Learned estimates of DFT results for real and hypothetical materials (not calculations)

According to ML-r2SCAN+U and PBEsol+U, Sr₃BaZnS₇ (#107) has an intensity of the strongest IR band of 822 km/mol.

According to ML-r²SCAN, Ag₂PdF₄ (#139) has an intensity of the strongest IR band of 445 km/mol.